| crystal | theory | remark | CBO (second layer − the first layer) [eV] |
|---|---|---|---|
| β-Al1.25In0.25Ga0.5O3/β-Al0.5Ga1.5O3 heterojunction on a (010) β-Al0.5In0.5GaO3 substrate | an ML model of a dielectric-dependent hybrid + spin-orbit coupling | this method failed a lab check | -0.29 |
| β-Al1.25Ga0.75O3/β-Ga2O3 heterojunction on a (001) β-Ga2O3 substrate | an ML model of a dielectric-dependent hybrid + spin-orbit coupling | this method failed a lab check | -1.10 |
| K0.5Na0.5TaO3/Ba0.5Ca0.5Zr0.25Hf0.75O3 heterojunction on a (001) KNbO3 substrate | an ML model of a dielectric-dependent hybrid + spin-orbit coupling | this method failed a lab check | 1.83 |
| β-Al0.75Ga1.25O3/β-In0.25Ga1.75O3 heterojunction on a (001) β-Al1.25Ga0.75O3 substrate | an ML model of a dielectric-dependent hybrid + spin-orbit coupling | this method failed a lab check | -0.96 |
| Ba0.5Sr0.5HfO3/BaSn0.25Ti0.75O3 on Sr0.5Pb0.5SnO3(001) | an ML model of a dielectric-dependent hybrid + spin-orbit coupling | this method failed a lab check | -2.06 |
| PbTiO3/KNbO3 heterojunction on a (001) AgNbO3 substrate | an ML model of a dielectric-dependent hybrid + spin-orbit coupling | this method failed a lab check | -0.56 |
| BiGaO3/CaZr0.75Ti0.25O3 heterojunction on a (001) LaAl0.75Lu0.25O3 substrate | an ML model of a dielectric-dependent hybrid + spin-orbit coupling | this method failed a lab check | 0.53 |
| La0.5Y0.5InO3/PbSn0.25Ti0.75O3 heterojunction on a (001) CaZrO3 substrate | an ML model of a dielectric-dependent hybrid + spin-orbit coupling | this method failed a lab check | -1.56 |
| SrZr0.5Ti0.5O3/SrTiO3 heterojunction on a (001) PrScO3 substrate | an ML model of a dielectric-dependent hybrid + spin-orbit coupling | this method failed a lab check | -0.72 |
| Y0.5Bi0.5ScO3/CaZrO3 heterojunction on a (001) SrSnO3 substrate | an ML model of a dielectric-dependent hybrid + spin-orbit coupling | this method failed a lab check | 0.70 |
| β-Al0.5In0.25Ga1.25O3/β-Al1.5In0.5O3 heterojunction on a (010) β-Al1.5In0.25Ga0.25O3 substrate | an ML model of a dielectric-dependent hybrid + spin-orbit coupling | this method failed a lab check | 0.58 |
| CaGeO3/PbTiO3 heterojunction on a (001) KNbO3 substrate | an ML model of a dielectric-dependent hybrid + spin-orbit coupling | this method failed a lab check | 0.29 |
| β-Ga2O3/β-Al1.25In0.5Ga0.25O3 on β-Al0.75Ga1.25O3(−201) | an ML model of a dielectric-dependent hybrid + spin-orbit coupling | this method failed a lab check | 0.56 |
| β-AlGaO3/β-Al0.25In0.25Ga1.5O3 heterojunction on a (001) β-Ga2O3 substrate | an ML model of a dielectric-dependent hybrid + spin-orbit coupling | this method failed a lab check | -0.89 |
| SrSnO3/SrSn0.5Ti0.5O3 heterojunction on a (001) NdScO3 substrate | an ML model of a dielectric-dependent hybrid + spin-orbit coupling | this method failed a lab check | 1.10 |
| SrTiO3/NaNbO3 on PbSn0.75Ti0.25O3(001) | an ML model of a dielectric-dependent hybrid + spin-orbit coupling | this method failed a lab check | -0.40 |
| KNbO3/CaSn0.5Ge0.5O3 heterojunction on a (001) La0.5Y0.5ScO3 substrate | an ML model of a dielectric-dependent hybrid + spin-orbit coupling | this method failed a lab check | 0.81 |
| NaNbO3/KTaO3 heterojunction on a (001) CaZr0.5Ge0.5O3 substrate | an ML model of a dielectric-dependent hybrid + spin-orbit coupling | this method failed a lab check | 0.31 |
| β-Al0.5Ga1.5O3/β-Al0.25In0.25Ga1.5O3 heterojunction on a (010) β-AlIn0.5Ga0.5O3 substrate | an ML model of a dielectric-dependent hybrid + spin-orbit coupling | this method failed a lab check | -0.44 |
| β-In0.25Ga1.75O3/β-AlIn0.5Ga0.5O3 on β-Al0.5Ga1.5O3(−201) | an ML model of a dielectric-dependent hybrid + spin-orbit coupling | this method failed a lab check | 0.30 |
| β-AlGaO3/β-Al1.5In0.25Ga0.25O3 heterojunction on a (010) β-AlGaO3 substrate | an ML model of a dielectric-dependent hybrid + spin-orbit coupling | this method failed a lab check | -0.19 |
| PbTi0.25Ge0.75O3/LaAl0.5Sc0.5O3 heterojunction on a (001) SrTiO3 substrate | an ML model of a dielectric-dependent hybrid + spin-orbit coupling | this method failed a lab check | 2.73 |
| CaSnO3/La0.5Bi0.5ScO3 on BiAl0.75Sc0.25O3(001) | an ML model of a dielectric-dependent hybrid + spin-orbit coupling | this method failed a lab check | 0.18 |
| BiGa0.75Sc0.25O3/K0.5Na0.5TaO3 heterojunction on a (001) KNbO3 substrate | an ML model of a dielectric-dependent hybrid + spin-orbit coupling | this method failed a lab check | -0.28 |
| β-Al0.75In0.5Ga0.75O3/β-AlIn0.25Ga0.75O3 heterojunction on a (001) β-In0.25Ga1.75O3 substrate | an ML model of a dielectric-dependent hybrid + spin-orbit coupling | this method failed a lab check | 0.40 |
| β-In2O3/β-Al0.75Ga1.25O3 heterojunction on a (001) β-Ga2O3 substrate | an ML model of a dielectric-dependent hybrid + spin-orbit coupling | this method failed a lab check | 1.77 |
| PbGeO3/YAl0.25In0.75O3 heterojunction on a (001) LaAlO3 substrate | an ML model of a dielectric-dependent hybrid + spin-orbit coupling | this method failed a lab check | 3.59 |
| KTa0.5Nb0.5O3/K0.5Na0.5SbO3 on BiScO3(001) | an ML model of a dielectric-dependent hybrid + spin-orbit coupling | this method failed a lab check | -1.66 |
| K0.5Na0.5SbO3/Ba0.5Pb0.5TiO3 on Sr0.5Ca0.5SnO3(001) | an ML model of a dielectric-dependent hybrid + spin-orbit coupling | this method failed a lab check | 1.73 |
| KNbO3/PbZr0.75Hf0.25O3 on KTa0.75Nb0.25O3(001) | an ML model of a dielectric-dependent hybrid + spin-orbit coupling | this method failed a lab check | 0.92 |
| β-Ga2O3/β-Al1.5In0.5O3 heterojunction on a (010) β-Al1.25In0.5Ga0.25O3 substrate | an ML model of a dielectric-dependent hybrid + spin-orbit coupling | this method failed a lab check | 0.83 |
| β-Al0.25In0.5Ga1.25O3/β-AlIn0.25Ga0.75O3 heterojunction on a (−201) β-Al0.5Ga1.5O3 substrate | an ML model of a dielectric-dependent hybrid + spin-orbit coupling | this method failed a lab check | 0.71 |